{"formula": "PdF2(100) (P4_2/mnm) covered by double perovskite Ca3WO6(10-1)", "xc": "ML-r2SCAN+rVV10", "remark": "this method failed a lab check", "ideal work of separation (W_sep) [J/m2]": 1.87}